## Cd2MgSe3 (P31c)
ML-r2SCAN results
electronic permittivity by r2SCAN: 5.5

## TiSc2SrRaSi2S11 (P-1)
ML-r2SCAN, quasi-harmonic to first order results
mean linear thermal expansion at 300 K by r2SCAN: 15 10⁻⁶/K

## MgCuKTe2 (P3m1), Ce substitutional on K
ML-HSE06 results
remark: further charges may be stable
transition level above valence band (0/-1): 1.9 eV

## InZnNiZr (F-43m), diffusion of interstitial Ni, path: the easiest
ML-r2SCAN on a learned potential's paths results
migration barrier: 0.5 eV

## V4P3N (R-3m), (01-18) surface plane
ML-r2SCAN results
adsorption energy of O by r2SCAN: -1.0 eV

## zinc (Zn) (P63/mmc), single gallium impurity atom
ML-r2SCAN results
heat of solution from its element: 0.2 eV

## GaMg2O3 (Immm), interchange of one Mg atom and one Ga atom, charge: 0
ML-r2SCAN+U results
energy to exchange two nearby atoms: -0.3 eV

## a-SiO2/TmO_x/a-HfO2
ML-r2SCAN results
remark: a learned potential made the glass; this method failed a lab check; the HfO2 is largely crystalline
threshold shift: -0.24 V

## melt-quenched amorphous Sc0.34La0.24Si0.21Mg0.21O1.5
ML-r2SCAN+rVV10 results
remark: a learned potential made the glass
formation energy: -3.5 eV/atom

## BaMnSi (P4/nmm)
ML-r2SCAN, quasi-harmonic to first order results
mean linear thermal expansion at 300 K by r2SCAN: 14 10⁻⁶/K

## CeAl3N4 (P2/c)
ML-r2SCAN results
static dielectric constant: 19

## trigonal MgI2 (0001) grown on trigonal SiO2 (01-11), lattice match 2
ML-r2SCAN+rVV10 results
remark: this method failed a lab check
work of separation: 0.2 J/m²

## amorphous Sb26Te74
ML-r2SCAN+rVV10 results
remark: a learned potential made the glass
formation energy: 0.0 eV/atom

## SiNi2Hg3S7 (Fd-3m), (331) surface plane
ML-r2SCAN results
ionization energy: 5.5 eV

## melt-quenched amorphous aluminum scandium titanium oxynitride (Sc/(Al+Sc+Ti) = 0.28, Ti/(Al+Sc+Ti) = 0.12, N/(N+O) = 0.38)
ML-r2SCAN+rVV10 results
remark: a learned potential made the glass
formation energy: -2.6 eV/atom

## ferrous pseudobrookite (iron dititanate), (301) surface plane
ML-r2SCAN results
surface energy: 0.8 J/m2